Machine-learning estimates, not calculations

At the surrogate DFT-HSE06 level, a defect pair of an In dopant on a Si site and a C dopant on an O site (In_Si–C_O) in hafnon (hafnium silicate) shows a binding energy (positive if they attract) (C_O(+4) + In_Si(-1) → C_O–In_Si(+3)) of 3.47 eV.
At the ML-estimated DFT-HSE06 level, a defect pair of an interstitial F atom and an interstitial Cl atom (Fᵢ–Clᵢ) in diamond cubic silicon [Fd3̄m, #227] (remark: shallow levels aren't counted) shows a transition level below conduction band (+2/0) of 0.92 eV.
According to ML-estimated DFT-HSE06, a defect pair of an interstitial Fe atom and a Ta dopant on a Ga site (Feᵢ–Ta_Ga) in wurtzite gallium nitride has a binding energy (positive if they attract) (Ta_Ga(+1) + Fe_i(+1) → Ta_Ga–Fe_i(+2)) of 0.19 eV.
At the estimated DFT-HSE06 level, a defect pair of a Be dopant on an Y site and an As dopant on an O site (Be_Y–As_O) in cubic yttrium oxide shows a binding energy (positive if they attract) (As_O(0) + Be_Y(-1) → As_O–Be_Y(-1)) of 1.53 eV.
According to estimated DFT-HSE06, In on Al's site next to interstitial C in theta-Al2O3 [C2/m] has a binding energy (positive if they attract) (Fermi level at mid-gap) of 0.14 eV.
At the ML-DFT-HSE06 level, Sc on In's site next to Si on Ga's site in CuAu-I ordered InGaAs2 [P-4m2] (an ordered alloy) shows a binding energy (positive if they attract) (between neutral defects) of -0.02 eV.
According to estimated DFT-HSE06, a defect pair of an interstitial H atom and a N dopant on an O site (Hᵢ–N_O) in rutile tin dioxide [P4₂/mnm, #136] (remark: shallow levels aren't counted) has a transition level above valence band (+1/0) of 1.03 eV.
At the estimated DFT-r2SCAN level, Se migration by the vacancy mechanism in GeO2 [P42/mnm] (rutile, on O's site, paired with a vacancy of O, charge +2) shows a migration barrier of 2.85 eV.
According to ML-predicted DFT-HSE06, a defect pair of a W dopant on a Zr site and a Ba dopant on a Zr site (W_Zr–Ba_Zr) in baddeleyite (zirconia) (remark: shallow levels aren't counted) has a transition level above valence band (0/-1) of 3.44 eV.
According to ML-estimated DFT-HSE06, a defect pair of an interstitial K atom and an interstitial C atom (Kᵢ–Cᵢ) in m-hafnium oxide has a binding energy (positive if they attract) (C_i(0) + K_i(+1) → C_i–K_i(+1)) of 0.38 eV.
At the estimated DFT-HSE06 level, Hf diffusing interstitially in 3C-silicon carbide [F4̄3m, #216] (singly positive) shows a migration barrier of 1.75 eV.
According to ML-estimated DFT-HSE06, C on Si's site next to interstitial Li in beta-Si3N4 [P63/m] (remark: shallow levels aren't counted) has a transition level above valence band (-1/-3) of 4.8 eV.
According to ML-estimated DFT-r2SCAN, Ni diffusing interstitially in wurtzite zinc oxide [P6₃mc, #186] (net charge 0) has a migration barrier of 0.74 eV.
At the surrogate DFT-HSE06 level, diffusion of O-site As via O vacancies in rock-salt magnesium oxide [Fm3̄m, #225] (singly positive) shows a migration barrier of 3.33 eV.
At the ML-DFT-HSE06 level, a defect pair of a Mg dopant on an In site and a Cd dopant on an In site (Mg_In–Cd_In) in cubic indium oxide shows a binding energy (positive if they attract) (between neutral defects) of 1.02 eV.
At the ML-predicted DFT-HSE06 level, a defect pair of a Cu dopant on an In site and a C dopant on a P site (Cu_In–C_P) in zinc-blende indium phosphide shows a binding energy (positive if they attract) (C_P(-1) + Cu_In(0) + 3 h⁺ → C_P–Cu_In(+2)) of 0.56 eV.
At the ML-DFT-HSE06 level, interstitial K next to interstitial Li in zinc-blende GaAs [F-43m] shows a binding energy (positive if they attract) (Fermi level at mid-gap) of -0.24 eV.
According to ML-predicted DFT-HSE06, a defect pair of an interstitial Li atom and a substitutional As impurity (Liᵢ–As_Ge) in α-germanium (remark: shallow levels aren't counted) has a transition level above valence band (+2/0) of 0.56 eV.
At the ML-predicted DFT-HSE06 level, a defect pair of a Ca dopant on a B site and a Br dopant on a N site (Ca_B–Br_N) in h-boron nitride [P6₃/mmc, #194] shows a binding energy (positive if they attract) (Br_N(+2) + Ca_B(+1) → Br_N–Ca_B(+3)) of 0.8 eV.
According to surrogate DFT-HSE06, a defect pair of an O-site vacancy and an Y dopant on a Si site (V_O–Y_Si) in alpha-quartz silica has a binding energy (positive if they attract) (Y_Si(-1) + v_O(0) → Y_Si–v_O(-1)) of 0.88 eV.
At the ML-estimated DFT-HSE06 level, a defect pair of a Zr dopant on a Ga site and an Y dopant on a Ga site (Zr_Ga–Y_Ga) in zinc-blende gallium antimonide [F4̄3m, #216] shows a binding energy (positive if they attract) (Y_Ga(0) + Zr_Ga(+1) → Y_Ga–Zr_Ga(+1)) of 0.02 eV.
According to ML-estimated DFT-HSE06, a defect pair of an interstitial Na atom and a W dopant on a Hf site (Naᵢ–W_Hf) in monoclinic HZO [Pc, #7] (ordered mixed crystal) (remark: shallow levels aren't counted) has a transition level above valence band (+2/+1) of 3.34 eV.
At the surrogate DFT-r2SCAN level, Re diffusing interstitially in wurtzite beryllium oxide [P6₃mc, #186] (net charge 0) shows a migration barrier of 1.72 eV.
According to ML-DFT-r2SCAN, Si migration by the interstitial mechanism in YOF [R-3m] (rhombohedral, charge -2) has a migration barrier of 1.44 eV.